AuSn₃Ag₂Cu₃Zn₃O₁₂ (space group P1, No. 1) was studied in ML-HSE06 hybrid DFT, where its estimated energy gap equals 1.16 eV.

Within ML-r2SCAN meta-GGA, Tc solute in Ti at 550 K is found to have a free energy of grain boundary segregation of -0.44 eV.